All values below are estimates from a machine-learned model of what the named method would give, not calculations or measurements. Some random noise has been added.

The surrogate r2SCAN data give the bulk-to-interface transfer energy (dopant energy at the best interface site minus that in the semiconductor) for an extra Nb atom between lattice sites at the interface between V3Ge and SiGe(110) (remark: an idealized interface) as -2.6 eV.
The interface segregation energy (lowest-energy interface site minus semiconductor bulk site) obtained with surrogate r2SCAN for In occupying one Si site in the interfacial region of Zr3Ga2 (relaxed from COD 1522710)/Si(001) (remark: an idealized interface) is -1.0 eV.
For the segregation energy (negative when the best interface site is more stable than a site inside the semiconductor) of Sb at a site normally held by Si at the junction of RhO2 (relaxed from COD 1538934) and Si(110) (remark: an idealized interface), surrogate r2SCAN yields -1.6 eV.
The surrogate r2SCAN value of the interfacial segregation energy (energy at the preferred interface site, taking the semiconductor interior as zero) for a single Fe interstitial at the plane of contact between Cu and Si(001) (remark: an idealized interface) is about -1.99 eV.
Within surrogate r2SCAN, the segregation energy (final minus initial energy as the dopant leaves the semiconductor interior for the best interface site) for interstitial Au where TaB2 meets Si(111) (remark: an idealized interface) comes to -2.4 eV.
At the surrogate r2SCAN level, the interfacial dopant segregation energy for the H interstitial at the interface of Hf3Si2 on Si(111) (remark: an idealized interface) is -1.8 eV.
